Machine-learning estimates (not simulated directly)

Q: What does ML-HSE06 hybrid DFT give for the (2-1-15) surface of HfGeS3 in P-31m (from the bulk band edges)?
A: The ionization energy is 5.8 eV.

Q: What does ML-r2SCAN with HSE06's shift give for Sc–O–N glass (44.8 at.% Sc, 31.5 at.% O and 23.8 at.% N) (remark: a learned potential made the glass; this method failed a lab check)?
A: The estimated Tauc gap is 3.3 eV.